According to ML-r2SCAN, tetragonal Al2Pd2Sr (space group I4/mmm) has an electron-phonon resistivity at 300 K of 14.6 μΩ·cm.
At the ML-r2SCAN level, amorphous La48Si34Ni18 oxynitride with 34% N (remark: a learned potential made the glass) shows a static relative permittivity of 18.9.
At the ML model of the study of adsorption in HSE06 (starting from r2SCAN's structures) level, the (001) facet of monoclinic Ag4Hf3Ir3Zr2 (space group Pm) shows a hydrogen adsorption energy calculated with the HSE06 hybrid functional of -0.44 eV.
According to ML-r2SCAN, monoclinic CrLi4O6Sr (space group C2) has a mh of 3.09 m0.
According to ML-r2SCAN, RbHfO3 (space group P-1) has an estimated energy band gap of 3.94 eV.
At the ML-r2SCAN level, cubic CoIn4O8Zn (space group F-43m) shows a bulk modulus B0 of 160 GPa.
At the ML model of a dielectric-dependent hybrid+SOC level, the junction between CaSn0.5Zr0.5O3 and AgNbO3 on a (001) CaZrO3 substrate (remark: this method failed a lab check) shows a VBO (first layer relative to the second layer) of -1.55 eV.
According to ML-RPBE, the (0001) facet of hexagonal As12KSi6TiW2 (space group P-62m) has an energy of carbon adsorption with the revised Perdew–Burke–Ernzerhof (RPBE) functional of 4.46 eV.
According to ML-r2SCAN+rVV10 with HSE06 band edges, NaCl-type LiH(100) deposited on cubic LaAlO3(110) has a VBO (film relative to the substrate) of 2.00 eV.
At the ML-r2SCAN+rVV10 level, trigonal CoMo3S4Se2Te2 (space group P3m1) (remark: without LO-TO splitting) shows a highest phonon wavenumber at q = 0 (without LO–TO splitting) of 429 1/cm.
At the ML-r2SCAN level, the HfO2–V3Ir interface (remark: a learned potential made the glass) shows an unrelaxed work of separation of 3.28 J/m^2.
According to ML-r2SCAN, the (010) facet of orthorhombic AgB2Ir5 (space group Pbam) has an oxygen adsorption energy calculated with the r²SCAN functional of 0.33 eV.
At the ML-HSE06+SOC level, In0.1875Al0.25Ga0.5625P/GaP on GaP(001) (remark: this method failed a lab check) shows a VBO (first layer relative to the second layer) of -0.04 eV.
According to ML-r2SCAN, V3Ir deposited on GaAs(100) has an interface energy E_int of 1.31 J/m^2.
According to ML-r2SCAN+rVV10, the Cu3Au(111)–monolayer SnSe2 interface has an unrelaxed work of separation W_sep of 1.36 J/m^2.
At the ML-r2SCAN+rVV10 level, the (0001) facet of trigonal As2GaGe2LiSi5 (space group P3m1) shows a surface formation energy of 0.34 J/m^2.
According to ML-r2SCAN, orthorhombic Be5N6Si2 (space group Pmm2) has an ε∞ (r2SCAN) of 4.35.
According to ML-r2SCAN+rVV10, monoclinic AuH3N4Si2 (space group P2_1/c) has a bulk modulus B0 of 51.7 GPa.
At the ML-r2SCAN level, the (110) facet of tetragonal MnO4Pd3U8 (space group P4/mmm) shows a work function φ of 3.04 eV.
At the ML-r2SCAN level, a neutral B vacancy (V_{B}) in hexagonal B2Ir3Sr (space group P6/mmm) (B-rich) shows a ΔEf of 1.07 eV.
According to ML-r2SCAN, cubic HfN48W23 (space group Fm-3m) has an electron-phonon resistivity at 300 K of 72 μΩ·cm.
According to ML-r2SCAN+rVV10, orthorhombic CsHgS3Tm (space group Cmcm) has a G-modulus of 20.3 GPa.
According to ML-r2SCAN, orthorhombic Ba6SbZn5 (space group Cmmm) has an E_f of -0.35 eV atom⁻¹.
According to ML-r2SCAN, the (Ac_Tl + Tl_Ac) defect complex in cubic Ac3OTl (space group Pm-3m) (charge: 0) has a close anti-site pair energy of 2.63 eV.